BiAuHfTe4 in Cc by ML-r2SCAN+rVV10 → rigidity modulus 17.7 GPa
La6ZnSn2S14 in P3 by ML-r2SCAN and PBEsol+U → total (electronic + ionic) dielectric constant 19.3
Ca2Ti2Ge in C2/m by ML-r2SCAN meta-GGA → rigidity modulus 28.2 GPa
Ba2OTe in P4/nmm, selenium-for-oxygen substitution by ML-r2SCAN+rVV10 with HSE06 band edges (remark: further charges may be stable) → (0/−) acceptor level above the valence band 3.12 eV
GeS(100) [Pnma] grown on MgO(100) [Fm-3m] by ML-r2SCAN+rVV10 (remark: this method failed a lab check) → ideal work of separation 0.42 J m⁻²
Si0.53125Ge0.46875/Si0.9375Ge0.0625 on Si0.9375Sn0.0625(001) by ML-HSE06 + spin-orbit coupling (remark: this method failed a lab check) → VBO (Si0.53125Ge0.46875 relative to Si0.9375Ge0.0625) 0.30 eV
Y2CuHfO6 in P4/mmm by ML-r2SCAN meta-GGA → predicted bandgap energy 0.00 eV
Au with Cl in solid solution (900 K) by ML-r2SCAN meta-GGA → Gibbs free energy of grain boundary segregation -0.50 eV
SrZn7O8 in P3m1, Sr migration by the interstitial mechanism, charge: 2, path: the easiest by ML-HSE06 on a learned potential's paths → migration barrier Em 0.69 eV
GaAs(100)/Pt3Sn interface by ML-r2SCAN meta-GGA → interface energy per unit area 0.29 J m⁻²
RaMoO4 in P213 by ML-r2SCAN meta-GGA → total (electronic + ionic) dielectric constant 8.4
Rb4PdP2Se8 in P-1 by ML-r2SCAN+rVV10 → predicted bandgap energy 1.55 eV